The ML-estimated C11 of Zn0.06Ni0.94O (room temperature) is 285 GPa.